ML-r²SCAN+rVV10 predicts that melt-quenched amorphous Nb0.98Zr0.02O2.49 (remark: a learned potential made the glass) has a Young's modulus of 65 GPa. ML-r²SCAN+rVV10 gives melt-quenched amorphous Ga0.58W0.15Ge0.14In0.13O1.795 (remark: a learned potential made the glass) a Young's modulus of 81 GPa. ML-r2SCAN meta-GGA gives a-B33Fe54Mo13 (remark: a learned potential made the glass; the modulus is about 15% above a fully relaxed glass's) a Young's modulus of 209 GPa. ML-r²SCAN+rVV10 gives melt-quenched amorphous Zr0.63Pb0.19Hf0.18O1.81 (remark: a learned potential made the glass) a Young's modulus of 106 GPa. ML-r²SCAN+rVV10 predicts that amorphous Cr79Fe21 oxynitride with 32% N (remark: a learned potential made the glass) has a Young's modulus of 118 GPa. ML-r2SCAN meta-GGA predicts that amorphous Fe69B18Co13 (remark: a learned potential made the glass; the modulus is about 15% above a fully relaxed glass's) has a Young's modulus of 173 GPa. ML-r²SCAN+rVV10 gives melt-quenched amorphous TaHfBOxNy (Ta:Hf:B = 75:18:7, O:N = 58:42) (remark: a learned potential made the glass) a Young's modulus of 139 GPa. ML-r²SCAN+rVV10 gives melt-quenched amorphous SiBaOxNy (Si:Ba = 71:29, O:N = 83:17) (remark: a learned potential made the glass) a Young's modulus of 67 GPa. ML-r²SCAN+rVV10 gives amorphous Ge13Te28Ga59 (remark: a learned potential made the glass) a Young's modulus of 56 GPa. ML-r²SCAN+rVV10 predicts that melt-quenched amorphous Al0.85Y0.08Zr0.07O1.535 (remark: a learned potential made the glass) has a Young's modulus of 151 GPa. ML-r2SCAN meta-GGA gives a-Cu5Si20W75 (remark: a learned potential made the glass; the modulus is about 15% above a fully relaxed glass's) a Young's modulus of 226 GPa. ML-r²SCAN+rVV10 gives amorphous Sn89Si11 oxide (remark: a learned potential made the glass) a Young's modulus of 118 GPa. ML-r²SCAN+rVV10 gives melt-quenched amorphous Zn0.63Sn0.19Ga0.18O1.28 (remark: a learned potential made the glass) a Young's modulus of 105 GPa. ML-r2SCAN meta-GGA predicts that a-Co22Fe69P9 (remark: a learned potential made the glass; the modulus is about 15% above a fully relaxed glass's) has a Young's modulus of 151 GPa. ML-r²SCAN+rVV10 predicts that melt-quenched amorphous Ca0.8Zr0.2O1.2 (remark: a learned potential made the glass) has a Young's modulus of 80 GPa. ML-r²SCAN+rVV10 predicts that amorphous Ge49Si27Se24 (remark: a learned potential made the glass) has a Young's modulus of 68 GPa.